Surrogate-model predictions

surrogate DFT (r2SCAN) gives Ir-vacancy-assisted migration of Ir-site Pt in fcc Ir a migration barrier of 2.44 eV.

surrogate hybrid DFT (HSE06) predicts that a defect pair of Ti on the Mg site and Sb on the Mg site (TiMg–SbMg) in B1 MgO has a binding energy of the complex (energy released on pairing) for (Sb_Mg–Ti_Mg)^-1 from Sb_Mg^-1 + Ti_Mg^0 of 0.58 eV.

surrogate hybrid DFT (HSE06) gives a defect pair of O on the S site and Li on the W site (OS–LiW) in 2H-WS2 (P63/mmc) (remark: shallow levels aren't counted) an ε(−1/−2) − E_v of 0.77 eV.

ML-predicted hybrid DFT (HSE06) predicts that a defect pair of an O vacancy defect and Be on the Hf site (VO–BeHf) in monoclinic HfO2 has a binding energy of the complex (energy released on pairing) for (Be_Hf–Vac_O)^0 from Be_Hf^-2 + Vac_O^+2 of 2.28 eV.

ML-hybrid DFT (HSE06) gives a defect pair of Ti on the Si site and O on the N site (TiSi–ON) in orthorhombic Si2N2O (Cmc21) a binding energy of the complex (energy released on pairing) for (O_N–Ti_Si)^0 from O_N^+1 + Ti_Si^-1 of 1.96 eV.

surrogate hybrid DFT (HSE06) gives Hf on Si's site next to Sb on Si's site in β-Si3N4 (P63/m) a binding energy of the complex (energy released on pairing) for (Hf_Si–Sb_Si)^-2 from Hf_Si^-1 + Sb_Si^-1 of 0.29 eV.

estimated hybrid DFT (HSE06) gives Be on In's site next to a vacancy of O in bixbyite In2O3 (Ia-3) (remark: shallow levels aren't counted) an ε(+2/+1) − E_v of 0.52 eV.

estimated hybrid DFT (HSE06) gives a defect pair of an interstitial Mn atom and Ti on the Al site (Mn_i–Ti_Al) in alpha-Al2O3 (remark: shallow levels aren't counted) an ε(0/−1) − E_v of 6.28 eV.

surrogate hybrid DFT (HSE06) predicts that Sb on Zn's site next to Sr on Zn's site in wurtzite ZnO (P63mc) has a binding energy of the complex (energy released on pairing) for (Sb_Zn–Sr_Zn)^+2 from Sb_Zn^+2 + Sr_Zn^0 of 0.02 eV.

surrogate hybrid DFT (HSE06) gives a defect pair of an interstitial Cl atom and Si on the Al site (Cl_i–Si_Al) in 2H-AlN a binding energy of the complex (energy released on pairing) for (Si_Al–Cl_i)^-2 from Si_Al^-1 + Cl_i^-1 of 0.87 eV.

ML-estimated hybrid DFT (HSE06) gives Cl on Si's site next to interstitial vanadium (V, which isn't a vacancy) in 4H-SiC (P63mc) a binding energy of the complex (energy released on pairing) for (Cl_Si–vanadium_i)^+2 from Cl_Si^+1 + vanadium_i^+1 of 1.37 eV.

estimated DFT (r2SCAN) gives Ni hopping between interstitial positions in tetragonal TiSrO3 (neutral charge state) a migration barrier of 1.27 eV.